Machine-learning estimates, not calculations

P213 CoSi(100) on P63/mmc Ta2GaC(0001) | surrogate r²SCAN+rVV10 | interface separation energy 4.71 J m⁻²
RuAl (110) bonded to N-ended Ti3AlN (001) (antiperovskite structure) | surrogate r²SCAN+rVV10 (remark: this method has passed no lab check, and failed one on pairs that react) | work of interfacial separation per unit area 3.78 J m⁻²
HfH2 (101)/PtSn2 (111) stack | surrogate r²SCAN+rVV10 | interface separation energy 1.43 J m⁻²
Fm-3m KBr(100) on F-43m BAs(100) | surrogate r²SCAN+rVV10 | interface separation energy 0.37 J m⁻²
P-6m2 WC(10-10) on P-3m1 Ac2O3(0001) | surrogate r²SCAN+rVV10 (remark: this method failed a lab check: work of separation) | interface separation energy 1.87 J m⁻²
Ta3B2 (100)/BaMoO3 (100) stack | surrogate r²SCAN+rVV10 | interface separation energy 3.51 J m⁻²
ScAl3N4 (010) [wurtzite (11-20)]/OsP2 (010) stack | surrogate r²SCAN+rVV10 | interface separation energy 2.17 J m⁻²
I4/mmm TiAl3(101) on Fm-3m Cs2PtCl6(110) | surrogate r²SCAN+rVV10 (remark: this method failed a lab check: work of separation) | interface separation energy 1.36 J m⁻²
NbTe4 (110)/TlBr (110) stack | surrogate r²SCAN+rVV10 (remark: this method failed a lab check: work of separation) | interface separation energy 0.26 J m⁻²
Au (110)/TiGe2 (010) stack | surrogate r²SCAN+rVV10 | interface separation energy 2.31 J m⁻²
R-3c TeO3(0001) on Fm-3m K2Te(111) | surrogate r²SCAN+rVV10 | interface separation energy 1.02 J m⁻²
La(111) on YB-ended YB2(11−21) (aluminium diboride structure) | surrogate r²SCAN+rVV10 (remark: this method has passed no lab check, and failed one on pairs that react) | work of interfacial separation per unit area 2.5 J m⁻²
α-W (110)/cubic CdS (100) stack | surrogate r²SCAN+rVV10 (remark: this method failed a lab check: work of separation) | interface separation energy 2.55 J m⁻²
TiO2 (101) (I41/amd)/TlAgTe (101) stack | surrogate r²SCAN+rVV10 | interface separation energy 0.42 J m⁻²
P63/mmc Re(0001) on Fm-3m Au(100) | surrogate r²SCAN+rVV10 | interface separation energy 3.3 J m⁻²
Ni3Si (110)/SrZnF4 (101) stack | surrogate r²SCAN+rVV10 (remark: this method failed a lab check: work of separation) | interface separation energy 1.3 J m⁻²
Pnnm PtGe2(110) on P6/mmm YbSi2(11-21) | surrogate r²SCAN+rVV10 | interface separation energy 1.65 J m⁻²
MoSi2 (110)/NdHg (100) stack | surrogate r²SCAN+rVV10 | interface separation energy 2.73 J m⁻²
F-43m InP(100) on F-43m InAs(100) | surrogate r²SCAN+rVV10 | interface separation energy 3.15 J m⁻²
BaPdS2 (010)/InGaO3 (0001) stack | surrogate r²SCAN+rVV10 | interface separation energy 0.79 J m⁻²
Pm-3m RuAl(100) on Fm-3m Al(111) | surrogate r²SCAN+rVV10 | interface separation energy 6.03 J m⁻²
TaB2 (10-12)/SrMg2As2 (0001) stack | surrogate r²SCAN+rVV10 (remark: this method failed a lab check: work of separation) | interface separation energy 1.85 J m⁻²
PtSn (10-10)/Cu2ZnGeSe4 (101) stack | surrogate r²SCAN+rVV10 (remark: this method failed a lab check: work of separation) | interface separation energy 1.16 J m⁻²
SrRuO3 (010)/ErAs (100) stack | surrogate r²SCAN+rVV10 | interface separation energy 3.5 J m⁻²